These notes report only estimates from a machine-learned model of what the named methods would give, not calculations or measurements. Some random noise has been added.

Density functional theory with estimated HSE06 puts the binding energy (neutral pair from neutral constituents, > 0 is attractive) for the Pd-O pair (Pd_Ga–O_i) in zinc blende gallium antimonide (F-43m) at about 0.7 eV.
The binding energy Eb for neutral pair from neutral constituents (positive if bound) obtained with estimated HSE06 for Al on Si's site next to Mn on Si's site in zinc-blende SiGe (F-43m, an ordered alloy) is about 0.39 eV.
The segregation energy (minimum dopant energy over interface sites minus its energy within the semiconductor) that estimated r2SCAN assigns to Ta3Sn on Si(110) with Al occupying one Si site at the interface (remark: an idealized interface) is about -1.43 eV.
The estimated HSE06 result for the binding energy of the complex for neutral pair from neutral constituents (> 0 is attractive) of Ba on Ge's site next to interstitial Cu in diamond-cubic Ge (Fd-3m) is 2.0 eV.
Q: What is the estimated HSE06 binding energy E_b (positive if bound) for neutral defects for the (Cl_S–Na_W) defect complex in tungstenite (WS₂) (P6₃/mmc)? A: 1.74 eV.
